Surrogate-model predictions

- hexagonal Co (10-11)/pyrite-type PdSb2 (100): estimated r2SCAN+rVV10 ideal work of separation 2.3 J/m^2
- Ca (001)/VN (110) (rock salt structure): estimated r2SCAN+rVV10 (remark: this method has passed no lab check, and failed one on pairs that react) ideal work of separation 2.6 J/m^2
- Pd(111) on TiSi2(010) (C49 structure): estimated r2SCAN+rVV10 (remark: this method has passed no lab check, and failed one on pairs that react) ideal work of separation 4.6 J/m^2
- Pt(111) on ZnWO4(010) (wolframite structure): estimated r2SCAN+rVV10 (remark: this method failed a lab check: a work of adhesion's change between two substrates) ideal work of separation 0.8 J/m^2